| crystal | functional | remark | Schottky barrier height for electrons [eV] |
|---|---|---|---|
| monolayer PtS2 on TaC(100) | ML-r2SCAN+rVV10 with HSE06 band edges | this method failed a lab check | 0.75 |
| monolayer GaSe on Pd(100) | ML-r2SCAN+rVV10 with HSE06 band edges | this method failed a lab check | 1.20 |
| monolayer SnO on CuZn(110) | ML-r2SCAN+rVV10 with HSE06 band edges | this method failed a lab check | 1.44 |
| monolayer α-In2Se3 (octahedral In down) on W(100) | ML-r2SCAN+rVV10 with HSE06 band edges | this method failed a lab check | 0.07 |
| monolayer HfSe2 on a Cr(110) electrode | ML-r2SCAN+rVV10 with HSE06 band edges | this method failed a lab check | 0.30 |
| monolayer WSi2N4 on a Ru(10-11) electrode | ML-r2SCAN+rVV10 with HSE06 band edges | this method failed a lab check | 0.61 |
| monolayer GeS on a Co(10-10) electrode | ML-r2SCAN+rVV10 with HSE06 band edges | this method failed a lab check | 0.84 |
| monolayer ZrS2 on a Nb(110) electrode | ML-r2SCAN+rVV10 with HSE06 band edges | this method failed a lab check | 0.60 |